# Estimates from a network trained on simulations for known or invented materials (not calculations)

When Li on Mg's site in AgMgGaSe3 (Cm) (in the growth that favours it most) is calculated with ML-r2SCAN+rVV10 with HSE06 band edges (remark: further charges may be stable), the formation energy (EF = Eg/2) is 0.0 eV.
When a V_{Ta}^{0} center in Ta2Co (I4/mcm) (Ta-rich limit) is calculated with ML-r2SCAN meta-GGA, the defect formation enthalpy ΔHf is 3.5 eV.
We ran ML-r2SCAN with HSE06 band edges on TaIr3 on AlAs(110) (remark: this method failed a lab check) and found that its Ec − EF at the interface is 0.8 eV.
When BiSbCl6 (Pmn21) is calculated with ML-r2SCAN meta-GGA, the bulk modulus B is 8 GPa.
We ran ML-r2SCAN+rVV10 with HSE06 band edges on Fm-3m NaBr(110) on Fm-3m CaS(100) and found that its Ev(NaBr) - Ev(CaS) is -1.4 eV.
We ran ML-r2SCAN+rVV10 on GaSb2RhO8 (I41/a) and found that its estimated electronic band gap is 0.8 eV.
We ran ML-r2SCAN with HSE06 band edges on CdZnTe2 (001) with a Nb5Si3 overlayer (remark: this method failed a lab check) and found that its Ec − EF at the interface is 0.8 eV.
We ran ML-r2SCAN meta-GGA on the Ta5Ga(110) surface (F-43m) and found that its electron work function is 4.1 eV.